Surrogate-model predictions for real and hypothetical materials:

1. FeCo2 (I41/amd, No. 141), V(Fe)[0], Fe-rich: ML-r2SCAN defect formation energy 2.11 eV
2. Zr deposited on diamond(110): ML-r2SCAN interface energy 2.31 J/m²
3. ML Bi2Se3/IrTe2: ML-r²SCAN+rVV10 unrelaxed work of separation 0.29 J/m²
4. MnVGeF10 (R-3, No. 148): ML-r²SCAN+U hole mass 14.8 m_e